{"compound": "rhombohedral PrMgSbO", "space_group": "R-3m", "system": "at 300 K", "method": "ML-r²SCAN", "median phonon scattering time for heat-carrying modes [ps]": 15.7}
{"compound": "rhombohedral CdGa2Se2S2", "space_group": "R-3m", "system": "at 300 K", "method": "ML-r2SCAN+rVV10", "median phonon scattering time for heat-carrying modes [ps]": 26.7}
{"compound": "trigonal BaBe2As2", "space_group": "P-3m1", "system": "at 300 K", "method": "ML-r2SCAN+rVV10", "median phonon scattering time for heat-carrying modes [ps]": 14.8}
{"compound": "monoclinic ScGaI4", "space_group": "C2/m", "system": "at 300 K", "method": "ML-r2SCAN+rVV10", "median phonon scattering time for heat-carrying modes [ps]": 8.1}